Surrogate-model predictions

monoclinic HfO2 in P21/c, Ni_i defect directly beside a single Ba atom replacing Hf; ML-predicted HSE06; binding energy (positive if they attract) (Ba_Hf(-2) + Ni_i(+1) → Ba_Hf–Ni_i(-1)) 0.92 eV
wurtzite AlN, Si on the Al sublattice and one Mo atom in place of a host Al atom side by side; estimated HSE06; pair binding energy for a Fermi level at the conduction band's bottom 1.23 eV
4H-SiC, O_Si-Mn_i pair; surrogate HSE06; binding energy of the neutral pair 2.56 eV
Si-I, one Ni atom in an interstitial position adjacent to one Ag atom in place of a host Si atom; ML-HSE06; stabilization energy of the pair in Ag_Si(+1) + Ni_i(0) → Ag_Si–Ni_i(+1) 0.84 eV
wurtzite GaN, F atom occupying a N site next to interstitial Co; surrogate HSE06; binding energy (positive if they attract) (between neutral defects) 0.84 eV